amorphous Ga35Ge24Te41 / ML-r2SCAN with HSE06's shift (remark: a learned potential made the glass; this method failed a lab check) / estimated Tauc gap: 0.75 eV
NaLiY2F8 [Cmcm] / ML-r2SCAN / static dielectric constant ε_0: 8.4
Au2BiSnV2Al2Ba [P21/m] / ML-r2SCAN+rVV10 / G: 31.6 GPa
Ga2SiSe [Pna21], (120) face / ML-r2SCAN / E_vac − E_VBM: 5.09 eV
Np2Bi2Te4H2S [P21/c] / ML-r2SCAN / G: 18.3 GPa
amorphous zirconia–Al3Mg interface / ML-r2SCAN (remark: a learned potential made the glass; this method failed a lab check) / metal gate effective work function: 3.58 eV
Ga5Ti3Sr [C2/m] / ML-r2SCAN / estimated E_gap: 0.00 eV
Bi12SnO20 [I23], Ni on Bi's site / an ML model of the study of a defect (r2SCAN, against HSE06's band edges) (remark: further charges may be stable) / energy of formation of the defect with the Fermi energy at the gap centre, in the growth limit that favours it: 1.43 eV
V3NiCa2Ge4 [P-4m2] / ML-r2SCAN / estimated E_gap: 0.00 eV
antimony (0001) in contact with lithium tantalate (10−10) / ML-r2SCAN+rVV10 (remark: this method failed a lab check) / work of separation W_sep: 0.29 J/m²
Bi4Pt3 [R-3m], (01-12) face / ML-r2SCAN / electron work function: 4.22 eV
GaAl2K3P2F4 [P21], temperature: 300 / ML-r2SCAN / average LTC at 300 K excluding isotope scattering, from r2SCAN Boltzmann transport calculations: 1.81 W m⁻¹ K⁻¹
NbWFe4 [P63mc], (10-11) surface / ML-PBEsol / E_surf: 3.47 J/m²
Mg4CuO5 [C2/m], (20-1) face / ML-r2SCAN+U / E_vac − E_VBM: 4.91 eV
Y3HoIn14Pt2 [C2/c] / ML-r2SCAN / free-carrier plasma frequency: 3.69 eV
AuMg12 [I4/mmm] / ML-r2SCAN / enthalpy of formation: -0.07 eV per atom
Lu3TeSeAu [Imm2] / ML-r2SCAN / estimated E_gap: 0.00 eV
In0.625Al0.375As0.875Sb0.125/gallium antimonide interface grown on GaSb(001) / ML-HSE06 with spin–orbit coupling (remark: this method failed a lab check) / conduction band step from In0.625Al0.375As0.875Sb0.125 to GaSb: 0.46 eV
N69Si31 glass (2.384 g/cm3) / ML-r2SCAN (remark: a learned potential made the glass) / low-frequency dielectric constant: 7.27
CaMg6Si15IrO40 [Ima2], at 300 K / ML-r2SCAN / k_L (no isotope scattering): 2.42 W m⁻¹ K⁻¹
nitrogen in nickel at 900 K / ML-r2SCAN / free energy of grain boundary segregation: -0.80 eV
MgGeS2 [P3m1], (11-20) face / ML-r2SCAN+rVV10 / E_vac − E_VBM: 5.32 eV
Dy16HfGe7Pd8O48 [I41/a] / ML-r2SCAN+U / G: 74 GPa
amorphous SiO2/HfO2 with an oxide layer of 75% Nd and 25% Ge / ML-r2SCAN (remark: a learned potential made the glass; this method failed a lab check; the HfO2 is largely crystalline) / V_t shift: -0.460 V